Estimated by a model fitted to DFT

We ran ML-predicted r2SCAN+rVV10 on TiRe(111)/MgTe(10-10) (remark: this method failed a lab check: work of separation) and found that its work of separation W_sep is 2.04 J/m².
We ran ML-predicted r2SCAN+rVV10 on WC(10-10)/triclinic HfZrO4(110) [baddeleyite (110)] (remark: this method failed a lab check: work of separation) and found that its work of separation W_sep is 1.47 J/m².